Approximate values from a learned model (not simulated directly):

With ML-r²SCAN, we obtain for the barium zinc tungsten oxide Ba$_{2}$ZnWO$_{6}$ (space group I4/mmm) (at a temperature of 300 K) a k$_{L}$ (no isotope scattering) of 3.9 W/m·K.

With ML-r2SCAN+D3, we obtain for germanium-tellurium-selenium-sulfur glass (9 at.% Ge, 5 at.% Te, 52 at.% Se and 34 at.% S) (remark: a learned potential made the glass) an estimated bandgap energy with band tails omitted of 1.78 eV.

With ML-r²SCAN, we obtain for the (010) face of strontium zinc telluride SrZn$_{4}$Te$_{2}$ (space group Cmmm) an electron work function of 2.58 eV.

With ML-PBE0, we obtain for the cesium rubidium niobium oxide Cs$_{2}$RbNbO$_{4}$ (space group R-3) a static dielectric constant of 7.9.